To the reader: each result here is what a machine-learned model estimates the named functional would give, not a calculation or measurement. Some random noise has been added.

Going by ML-predicted r²SCAN+rVV10, the work of separation for Pb(001) deposited over 7.0e14 Cl atoms per square centimetre on RhSi(110) (remark: this method has passed no lab check, and failed one on pairs that react) should be 0.5 J/m^2.
Result for the Bi(0001)/NiSi(011) boundary decorated with an amount of S equivalent to 0.86 ML (remark: this method has passed no lab check, and failed one on pairs that react), ML-predicted r²SCAN+rVV10 level, work of separation after relaxation: 0.70 J/m^2.
For Sb(0001) deposited over S at a dose of 7.0e14 cm^-2 on NiSi(111) (remark: this method has passed no lab check, and failed one on pairs that react), the ML-predicted r²SCAN+rVV10 relaxed work of separation is 0.5 J/m^2.
For the interfacial work of separation for the Ag(001)/corundum-type Al$_2$O$_3$(0001) boundary decorated with O impurities at 9.2e14 cm⁻² (remark: not checked against measurements), the ML-predicted r2SCAN value is 1.1 J/m^2.
ML-predicted r²SCAN+rVV10 puts the relaxed separation energy per unit area for the Cr(110)/NbO(110) stack with 13.3 Cl atoms per square nanometre between the layers (remark: this method has passed no lab check, and failed one on pairs that react) at about 1.98 J/m^2.
Checked the ML-predicted r²SCAN+rVV10 relaxed separation energy per unit area for the Rh(111)/Hf-terminated SrHfO$_3$(101) junction incorporating P at 0.38 monolayer coverage (remark: this method failed a lab check: a work of adhesion's change between two substrates) and got 0.9 J/m^2.
The predicted interfacial work of separation for the interface between Mo(110) and W$_2$C(111) containing 1.0e15 atoms/cm² of S (remark: this method has passed no lab check, and failed one on pairs that react), using ML-predicted r²SCAN+rVV10, is 1.9 J/m^2.
We consider an interface holding an amount of H equivalent to 1.67 ML between Pb(001) and TaN-terminated ε-TaN-type TaN(11$\bar{2}$1) (remark: not checked against measurements), for which the ML-predicted r2SCAN separation energy per unit area (after relaxation, impurity kept on the side that minimizes the energy) is about 0.4 J/m^2.
With ML-predicted r²SCAN+rVV10, the relaxed separation work for an overlayer of TiAl(101) on Ta$_2$C(01$\bar{1}$2) with S at a coverage of 1/4 ML at the buried interface (remark: this method has passed no lab check, and failed one on pairs that react) is 2.7 J/m^2.
Within the ML-predicted r2SCAN approximation, the work of separation (relaxed, with the impurity staying on whichever surface gives the lower energy) for CuAu(101)/tetragonal zirconia-type HfO$_2$(101) with S at a coverage of 2/3 ML between film and substrate (remark: not checked against measurements) takes the value about 0.1 J/m^2.
In this work, the work of separation for Sn(100) deposited over an amount of H equivalent to 1.20 ML on MoB$_2$(10$\bar{1}$4) (remark: this method has passed no lab check, and failed one on pairs that react) at the ML-predicted r²SCAN+rVV10 level is 0.5 J/m^2.
The predicted work of separation (relaxed, with the impurity staying on whichever surface gives the lower energy) for Rh(111) on O-terminated PdCoO$_2$(0001) with S impurities at 1.3e15 cm⁻² trapped beneath the film (remark: not checked against measurements), using ML-predicted r2SCAN, is about 0.21 J/m^2.
The ML-predicted r²SCAN+rVV10 number for the separation energy per unit area (after relaxation, impurity kept on the side that minimizes the energy) of the Ag(111)/ZrO2-terminated BaZrO$_3$(001) junction incorporating 3.4e14 N atoms per square centimetre (remark: this method failed a lab check: a work of adhesion's change between two substrates) is 0.2 J/m^2.
Entry for the CuAu(101)/Li$_3$PO$_4$(110) junction incorporating B at 3.9 atoms per nm² (remark: this method failed a lab check: a work of adhesion's change between two substrates): ML-predicted r²SCAN+rVV10 relaxed adhesion energy (work per area to split the interface, minimized over which surface keeps the impurity) = 0.65 J/m^2.
This section concerns Ni$_2$Si(100) coated with Ta(110), with O at a dose of 6.4e14 cm^-2 at the boundary (remark: not checked against measurements), whose work of separation (relaxed separated slabs minus the joined interface, per unit area, with the impurity on its preferred side) in ML-predicted r2SCAN is 1.3 J/m^2.
